Surrogate-model predictions

According to ML-r2SCAN+rVV10, orthorhombic RuAl2(001) with a cubic YbPd(111) overlayer (remark: this method failed a lab check: work of separation) has a work of separation per unit area of 3.13 J m-2.
According to ML-r2SCAN+rVV10, P41212 SiO2(100) on Fd-3m Lu2Ti2O7(110) has a work of separation per unit area of 1.84 J m-2.
At the ML-r2SCAN+rVV10 level, orthorhombic ZnSiN2(100) with a tetragonal ThSiO4(110) overlayer shows a work of separation per unit area of 1.3 J m-2.
According to ML-r2SCAN+rVV10, cubic ZrO2(110) with a hexagonal C(0001) overlayer (remark: this method failed a lab check: work of separation) has a work of separation per unit area of 0.42 J m-2.
According to ML-r2SCAN+rVV10, tetragonal Cu2S(101) with an orthorhombic Sr3Sn2O7(100) overlayer has a work of separation per unit area of 0.76 J m-2.
At the ML-r2SCAN+rVV10 level, tetragonal LiOH(001) with a cubic NdCd(110) overlayer (remark: this method failed a lab check: work of separation) shows a work of separation per unit area of 0.61 J m-2.
At the ML-r2SCAN+rVV10 level, P-62m TaN(10-10) on I-42d SiO2(101) (remark: this method failed a lab check: work of separation) shows a work of separation per unit area of 2.89 J m-2.
According to ML-r2SCAN+rVV10, Fm-3m Al(100) on Pm-3m SrTl(111) has a work of separation per unit area of 1.5 J m-2.